Approximate values from a learned model for known or invented materials (not calculations)

Calculations on Ni4Bi3Ir8W3 (I4/mmm) with ML-r2SCAN yield a heat of formation of -0.11 eV/atom.
Calculations on a vanadium-on-Hf substitution in Ba4Hf3O10 (I4/mmm) (at the chemical potential limit most favorable to the defect) with ML-r2SCAN with HSE06 band edges (remark: further charges may be stable) yield a ΔHf (EF = E_VBM + Eg/2) of 0.91 eV.
Calculations on C2/c Bi2Se3O10(100) on I-42d CuBSe2(101) with ML-r2SCAN+rVV10 with HSE06 band edges yield a valence band offset (Bi2Se3O10 relative to CuBSe2) of -3.22 eV.
With ML-HSE06 with spin–orbit coupling, we obtain for a GaSb/Al0.125Ga0.875As0.9375Sb0.0625 heterostructure on InP(001) (remark: this method failed a lab check) a valence band offset (GaSb relative to Al0.125Ga0.875As0.9375Sb0.0625) of 0.68 eV.
Calculations on Pr8Cd3Si10Hg3 (P3) with ML-r2SCAN yield a modulus of rigidity (G) of 45.6 GPa.
With ML-r2SCAN+rVV10, we obtain for C44H32 (P-1) (temperature: 300) a Tr(κL)/3 of the isotopically pure material at room temperature (BTE, r2SCAN functional) of 2.19 W/m-K.
With ML-r2SCAN, we obtain for Hf3TcAl2 (P-3m1) a modulus of rigidity (G) of 72 GPa.
Calculations on Se as a dilute alloying solute in Fe (Fm-3m) with ML-r2SCAN yield a solution enthalpy referenced to the pure solute element of 0.97 eV.
With ML-r2SCAN, we obtain for YBiW2O9 (C2/c) (absolute temperature 300 K) a lattice thermal conductivity κl in the absence of isotopic disorder of 1.43 W/m-K.
With ML-r2SCAN, we obtain for CaAg(HF2)F4 (Imm2) an effective hole mass of 6.3 mₑ.
With ML-r2SCAN, we obtain for Y2Ag3SnS6 (P21) a compression modulus of 62 GPa.
Calculations on the (110) surface of Hf2Se3 (C2/c) with ML-r2SCAN+rVV10 yield a workfunction of 4.16 eV.
Calculations on Ra14Ca12Mg7At3 (P3m1) with ML-r2SCAN+rVV10 yield a predicted band gap of 0.00 eV.
With an ML model of a dielectric-dependent hybrid with spin–orbit coupling, we obtain for a K0.5Na0.5TaO3/YScO3 heterostructure on KTa0.25Sb0.75O3(001) (remark: this method failed a lab check) a valence band offset (K0.5Na0.5TaO3 relative to YScO3) of -0.10 eV.
Calculations on a-Bi0.71Al0.29O1.5 with ML-r2SCAN+rVV10 (remark: a learned potential made the glass) yield a density (d) of 7.37 g/cm^3.
With ML-r2SCAN, we obtain for a neutral missing O atom in Sr2La2Cu3O10 (I4/mmm) (oxygen-rich environment) an E_form of 0.33 eV.